Learned estimates of DFT results for known or invented materials (not calculations)

At the ML-r2SCAN with HSE06 band edges level, a nitrogen-on-oxygen substitution in InSiO3 (P-31m, #162) (remark: further charges may be stable) shows an E(0/-) - E_VBM of 2.04 eV.